Calculated results with some random noise added

1. monoclinic HfO2 (space group P21/c), S on O's site next to Sn on Hf's site: approximate HSE06 (remark: the host may rearrange around S_O–Sn_Hf(+6); S_O–Sn_Hf(+6) may not be converged; a level of S_O–Sn_Hf may be missing) (+6/+4) CTL above the VBM 1.06 eV
2. alpha-quartz SiO2 (space group P3221), Hf on Si's site next to interstitial K: approximate HSE06 binding energy Eb (positive means attraction) for Hf_Si[0] + Kᵢ[+1] → (Hf_Si-Kᵢ)[+1] 0.43 eV